Machine-learning estimates, not calculations

estimated r2SCAN+rVV10 gives Li$_2$Se(111) (Fm$\bar{3}$m)/Al$_5$C$_3$N(0001) (P6$_3$/mmc) a W$_{sep}$ of 0.4 J/m^2.

estimated r2SCAN+rVV10 gives Ta(110) on RuO2(100) (rutile structure) (remark: this method has passed no lab check, and failed one on pairs that react) a W$_{sep}$ of 5.2 J/m^2.

estimated r2SCAN+rVV10 gives Pd$_2$B(010) (Pnnm)/Y$_2$BiO$_2$(001) (I4/mmm) a W$_{sep}$ of 2.7 J/m^2.

estimated r2SCAN+rVV10 predicts that Fm-3m Co2MnAl(100) on P63/mmc InSe(0001) (remark: this method failed a lab check: work of separation) has a W$_{sep}$ of 1.3 J/m^2.

estimated r2SCAN+rVV10 gives F-43m ZnTe(110) on Pnnm InS(010) a W$_{sep}$ of 0.6 J/m^2.

estimated r2SCAN+rVV10 gives VTc(110) (Pm$\bar{3}$m)/Li$_2$Se(110) (Fm$\bar{3}$m) (remark: this method failed a lab check: work of separation) a W$_{sep}$ of 1.6 J/m^2.

estimated r2SCAN+rVV10 gives Bi$_2$Ru$_2$O$_7$(111) (Fd$\bar{3}$m)/ZrO$_2$(111) (Fm$\bar{3}$m) (remark: this method failed a lab check: work of separation) a W$_{sep}$ of 2.1 J/m^2.

estimated r2SCAN+rVV10 predicts that Ni(110) (Fm$\bar{3}$m)/CuAl(11$\bar{2}$) (C2/m) has a W$_{sep}$ of 4.3 J/m^2.

estimated r2SCAN+rVV10 gives YCu$_5$(10$\bar{1}$0) (P6/mmm)/GaF$_3$(0001) (R$\bar{3}$c) (remark: this method failed a lab check: work of separation) a W$_{sep}$ of 2.7 J/m^2.

estimated r2SCAN+rVV10 predicts that YZn(111) (Pm$\bar{3}$m)/Co$_2$Si(101) (Pnma) has a W$_{sep}$ of 3.6 J/m^2.

estimated r2SCAN+rVV10 predicts that Pt$_2$Si$_3$(0001) (P6$_3$/mmc)/MgCN$_2$(01$\bar{1}$2) (R$\bar{3}$m) (remark: this method failed a lab check: work of separation) has a W$_{sep}$ of 0.8 J/m^2.

estimated r2SCAN+rVV10 gives I4/mmm Ba4Sb2O(001) on R-3c Al2O3(11-23) a W$_{sep}$ of 1.5 J/m^2.

estimated r2SCAN+rVV10 predicts that Zr$_5$Si$_3$(10$\bar{1}$1) (P6$_3$/mcm)/Ta$_4$AlC$_3$(0001) (P6$_3$/mmc) has a W$_{sep}$ of 3.7 J/m^2.

estimated r2SCAN+rVV10 predicts that P-6m2 ZrTe(10-10) on P4/nmm NaMgAs(001) (remark: this method failed a lab check: work of separation) has a W$_{sep}$ of 0.3 J/m^2.

estimated r2SCAN+rVV10 gives Pm-3n Mo3Si(100) on Fm-3m Rb2O(100) (remark: this method failed a lab check: work of separation) a W$_{sep}$ of 0.7 J/m^2.

estimated r2SCAN+rVV10 gives P213 PdGa(100) on P21 HfZrO4(001) [ferroelectric hafnia (100)] (remark: this method failed a lab check: work of separation) a W$_{sep}$ of 1.1 J/m^2.